Estimated by a model fitted to DFT

baddeleyite (ZrO2), germanium at a zirconium site paired with a chromium atom at an interstitial site / ML-HSE06 (remark: shallow levels aren't counted) / transition level below conduction band (0/-1): 1.68 eV
2H-WSe2 (space group P63/mmc), substitutional Mo on the W sublattice paired with substitutional Ti on the W sublattice / ML-predicted HSE06 (remark: shallow levels aren't counted) / 0/-1 level relative to the VBM: 0.22 eV
wurtzite ZnO, Ta_Zn substitution beside a silicon atom occupying a zinc site / surrogate HSE06 / binding energy (positive if they attract) (Si_Zn(+2) + Ta_Zn(+2) → Si_Zn–Ta_Zn(+4)): -1.68 eV
4H-SiC (space group P63mc), P replacing a Si atom next to substitutional Pd on the C sublattice / surrogate HSE06 (remark: shallow levels aren't counted) / transition level below conduction band (+2/+1): 2.58 eV
germanium, 1NN complex of the H interstitial with F at a site normally held by Ge / estimated HSE06 / binding energy of the complex formed via F_Ge(+1) + H_i(-1) → F_Ge–H_i(0): 2.35 eV
monoclinic HfO2, single C atom replacing Hf directly beside the Co_i defect / estimated HSE06 / energy gain upon C_Hf(-1) + Co_i(0) → C_Hf–Co_i(-1): 2.72 eV
zinc-blende BAs, diffusing Ti interstitials carrying total charge +4 / surrogate HSE06 / diffusion barrier: 2.9 eV
cubic GaAs, S_As-Ta_Ga pair / ML-HSE06 (remark: shallow levels aren't counted) / distance of the +1/0 level below the conduction band: 0 eV
2H-WS2, 1NN complex of a single Zn atom replacing W with a vacancy on the W sublattice / ML-predicted HSE06 / charge-neutral pair binding energy: 1.55 eV
theta-Al2O3 (space group C2/m), Ge on Al's site next to Sn on Al's site / ML-HSE06 / neutral binding energy: 1.32 eV
h-BN (space group P63/mmc), substitutional Re on the B site paired with a single La atom replacing B at nearest-neighbour distance / estimated HSE06 / fixed-charge binding energy for La_B(0) + Re_B(0) → La_B–Re_B(0): 0.99 eV
β-Ga2O3, La_Ga–V_Ga pair in charge state -3 / ML-predicted r2SCAN / migration energy: 2.36 eV
ZrSiO4 (space group I41/amd), F-on-O substitution with the Be_i defect as its nearest neighbour / estimated HSE06 / binding energy (positive if they attract) (F_O(+1) + Be_i(+2) → F_O–Be_i(+3)): -0.71 eV
2H-MoS2 (space group P63/mmc), Si_Mo-N_i pair / ML-estimated HSE06 / binding energy at E_F = the valence band's top: 1.2 eV
wurtzite AlN, one Ni atom in an interstitial position next to an interstitial Mn atom / ML-predicted HSE06 / binding energy (positive if they attract) (Mn_i(+2) + Ni_i(+1) → Mn_i–Ni_i(+3)): -0.62 eV
cubic diamond (C), one Sn atom in place of a host C atom adjacent to one K atom in an interstitial position / ML-estimated HSE06 / binding energy evaluated at the conduction band's bottom: 0.3 eV
YF3 (space group Pnma), Sb migration by the interstitial mechanism, orthorhombic, charge +5 / estimated r2SCAN / hopping barrier for long-range diffusion: 2.37 eV
bcc Ta, Ga_Ta–V_Ta complex / ML-r2SCAN / migration enthalpy: 0.95 eV
CuAu-type InGaAs2, sodium replacing a gallium atom paired with a V_Ga vacancy, an ordered alloy / surrogate HSE06 / binding energy (positive if they attract) (between neutral defects): 1.16 eV
InGaZnO4 (space group P2/m), Ga_Zn-Na_Zn pair, an ordered alloy / surrogate HSE06 / binding energy of the neutral pair: 3.04 eV
rutile GeO2 (space group P42/mnm), titanium at a germanium site next to interstitial nitrogen / ML-HSE06 / fixed-charge binding energy (q = +1): 0.34 eV
MgO (space group Fm-3m), Na_Mg-Nb_Mg complex / ML-estimated HSE06 (remark: shallow levels aren't counted) / charge transition level (+1/0) below the conduction band minimum: 2.46 eV
wurtzite GaN, interstitial F next to interstitial Ga / estimated HSE06 / binding energy (attraction positive) for F_i(-1) + Ga_i(+1) → F_i–Ga_i(0): 1.11 eV
Mo (space group Im-3m), Sc migration by the vacancy mechanism, bcc, on Mo's site, paired with a vacancy of Mo / ML-estimated r2SCAN / migration barrier: 1.54 eV